# Estimates from a network trained on simulations for real and hypothetical materials (not first-principles results)

ML-HSE06 run on Sr2Bi2O5 (P-1) finished: estimated energy band gap = 3.63 eV
an ML model of an optimally tuned hybrid with spin-orbit coupling run on tetragonal RbNa₂SbS₄ (#125) finished: estimated energy band gap = 4.05 eV
ML-HSE06 run on tetragonal RbZnSb (#129) finished: estimated energy band gap = 0.25 eV
ML-HSE06 run on triclinic Ir₂Se₂BrCl (#2) finished: estimated energy band gap = 1.72 eV